Estimated by a model fitted to DFT

crystal, method, remark, work of separation [J/m²]
Fe (110) deposited on Si-ended CoSi (111), estimated r2SCAN+rVV10, "this method has passed no lab check, and failed one on pairs that react", 3.66
I41/a ZrGeO4(001) on P4/nmm BaHI(001), estimated r2SCAN+rVV10, -, 0.32
rhombohedral Ca2AsI (10-14) with a hexagonal Co (10-11) overlayer, estimated r2SCAN+rVV10, this method failed a lab check: work of separation, 1.5
orthorhombic BaCu2S2 (100) with an orthorhombic ZrGe (001) overlayer, estimated r2SCAN+rVV10, this method failed a lab check: work of separation, 2.04